Pb(111) coating on WSi2(110) (molybdenum disilicide type) by ML-r2SCAN+rVV10 (remark: this method failed a lab check) => reversible work per unit area to separate the interface into two free surfaces 1.51 J m-2
a-SnO2–ZnO–Al2O3–ZrO2 (47.3 mol% SnO2, 31.2 mol% ZnO, 7.5 mol% Al2O3, 14 mol% ZrO2) by ML-r2SCAN+rVV10 (remark: a learned potential made the glass) => formation energy per atom -2.18 eV per atom
Ba3SbAs (Pnma) by ML-r2SCAN+rVV10 => incompressibility 27.2 GPa
BaSnO3/BiLuO3 on KSbO3(001) by an ML model of a dielectric-dependent hybrid+SOC (remark: this method failed a lab check) => conduction-band offset (BiLuO3 minus BaSnO3) 1.70 eV
ZnS0.125Te0.875/Hg0.625Cd0.375S heterojunction grown on GaAs(001) by ML-HSE06+SOC (remark: this method failed a lab check) => valence-band offset (ZnS0.125Te0.875 minus Hg0.625Cd0.375S) 0.98 eV
Cu(100)/PdS2 monolayer junction by ML-r2SCAN+rVV10 with HSE06 band edges (remark: this method failed a lab check) => barrier height Φ_Bn 0.58 eV
SrNdGaO4 (P212121), at 300 K by ML-r2SCAN meta-GGA => lattice thermal conductivity without isotope scattering 3.03 W/m-K
LaScO3/BiYO3 heterojunction grown on LaInO3(001) by an ML model of a dielectric-dependent hybrid+SOC (remark: this method failed a lab check) => conduction-band offset (BiYO3 minus LaScO3) -1.54 eV
In11 K1 O17 (P6_3/mmc) by ML-r2SCAN meta-GGA => estimated energy band gap 1.58 eV
Ac1 La1 S4 Tl2 (P2/m) by ML-HSE06 hybrid DFT => estimated energy band gap 2.55 eV
GaAs/In0.125Al0.875As heterojunction grown on Al0.5625Ga0.4375As(110) by ML-HSE06+SOC (remark: this method failed a lab check) => valence-band offset (GaAs minus In0.125Al0.875As) 0.43 eV
GaAs0.75Sb0.25/GaAs heterojunction grown on In0.0625Al0.9375As(001) by ML-HSE06+SOC (remark: this method failed a lab check) => conduction-band offset (GaAs minus GaAs0.75Sb0.25) -0.03 eV
Ga1 Mn2 N6 Y1 Zr2 (Cm) by ML-r2SCAN meta-GGA => high-frequency dielectric constant ε_∞ (r2SCAN) 8.2
Al1 Cs2 Li1 Po4 Pt1 (P1), (011) surface by ML-r2SCAN+rVV10 => E_vac − E_VBM 3.94 eV
Ag2 Ga1 Mg3 Sn5 Sr5 (P4mm) by ML-r2SCAN meta-GGA => plasma frequency 2.72 eV
HfMo2/ZnS(001) metal-semiconductor junction by ML-r2SCAN meta-GGA => interface energy E_int 0.27 J m-2
As1 In1 Mg2 N4 (Pmn2_1), In_N by ML-r2SCAN with HSE06 band edges (remark: further charges may be stable) => transition level ε(0/+) measured from the VBM 2.30 eV
SrSn0.25Ti0.75O3/KNbO3 heterojunction grown on BaTiO3(001) by an ML model of a dielectric-dependent hybrid+SOC (remark: this method failed a lab check) => valence-band offset (SrSn0.25Ti0.75O3 minus KNbO3) -0.08 eV
amorphous Fe45Ti45B10 by ML-r2SCAN meta-GGA (remark: a learned potential made the glass; the modulus is about 15% above a fully relaxed glass's) => Young's modulus E 119 GPa
Cu1 La1 Ni1 (P-3m1) by ML-DFT (PBEsol) => estimated energy band gap 0.00 eV
Ba1 Se4 Y2 (Pnma) by ML-r2SCAN+rVV10 => effective mass (holes) 0.77 m0
YPt2/c-BN(001) metal-semiconductor junction by ML-r2SCAN with HSE06 band edges (remark: this method failed a lab check) => barrier height Φ_Bn 3.89 eV
Co1 Fe2 Ga1 (P4/mmm) by ML-r2SCAN meta-GGA => ρ(300 K) 12.1 μΩ cm
a-In2O3–Al2O3–B2O3 (70 mol% In2O3, 20 mol% Al2O3, 10 mol% B2O3) by ML-r2SCAN+rVV10 (remark: a learned potential made the glass) => formation energy per atom -2.13 eV per atom
As2 In1 O14 Sb3 (P1) by ML-r2SCAN meta-GGA => high-frequency dielectric constant ε_∞ (r2SCAN) 3.54
Zr4WIr3 (Im-3m), (110) surface by ML-r2SCAN meta-GGA => surface energy 1.96 J m-2
In9 O5 Pd4 Po3 Rh1 (P1) by ML-r2SCAN+rVV10 => incompressibility 81 GPa
GaAs/MgSe heterojunction grown on InP(001) by ML-HSE06+SOC (remark: this method failed a lab check) => conduction-band offset (MgSe minus GaAs) 0.76 eV
Ba2 K1 Pa1 S5 (C2) by ML-r2SCAN meta-GGA => high-frequency dielectric constant ε_∞ (r2SCAN) 4.85
O16 Si1 Ti7 (Pc) by ML-r2SCAN meta-GGA => shear modulus 87 GPa
Cr2 Ga1 O6 (P4_2/mnm) by ML-r2SCAN+U => plasma frequency 1.16 eV
amorphous La57Sc31Sb12 oxide by an ML model of a learned potential => density ρ 5.29 g/cm³